bismuth disulfide (BiS₂) (space group Cmc2₁), native S interstitial (Sᵢ) | an ML model of the study of a defect (r²SCAN+rVV10, against HSE06's band edges) (remark: further charges may be stable) | defect's formation energy in mid-gap, under the growth that favours it: 0.93 eV
Ag₄Tl₂Ti₂Br₉Cl₃ (space group Ia-3) | ML-r²SCAN+U+rVV10 | mean electron mass: 7.2 m_e
LaTlSiSe₄ (space group P2₁) | ML-r²SCAN+rVV10 | mean electron mass: 1.05 m_e
Ga₈As₇P (space group F-43m), S atom occupying a P lattice site (SP) | ML-HSE06 hybrid DFT (remark: further charges may be stable) | transition level above valence band (+1/0): 1.48 eV
Pt₄Ni₂Si (space group P312) | ML-r2SCAN meta-GGA | shear modulus: 67 GPa
sodium antimonate (NaSbO₃) (space group R-3) | ML-HSE06 hybrid DFT | estimated band gap: 4.67 eV
CaSnO3/KTa0.75Nb0.25O3 on Ba0.5Pb0.5Hf0.75Sn0.25O3(001) | an ML model of a dielectric-dependent hybrid + spin-orbit coupling (remark: this method failed a lab check) | electron barrier from the first layer into the second: -0.33 eV
Al₅ZnAg₆ (space group C2/m) | ML-r2SCAN meta-GGA | bulk modulus: 104 GPa